Machine-learning estimates, not calculations

| formula | method | remark | work of separation per unit area [J/m^2] |
|---|---|---|---|
| B2 TbMg(111)/fcc Pt(110) | ML-predicted r2SCAN+rVV10 | - | 4.9 |
| cubic TmAu(111)/rhombohedral RbLaO2(0001) | ML-predicted r2SCAN+rVV10 | this method failed a lab check: work of separation | 0.4 |
| cubic MnS(100)/cubic Ar(110) | ML-predicted r2SCAN+rVV10 | - | 0.2 |
| tetragonal CoSn2(110)/α-V3S(101) | ML-predicted r2SCAN+rVV10 | - | 2.8 |